* tantalum containing dissolved palladium at 800 kelvin: ML-r²SCAN grain-boundary segregation free energy ΔG_seg -0.51 eV
* V2W2MoO14 (P1, #1): ML-r²SCAN shear modulus μ 46.1 GPa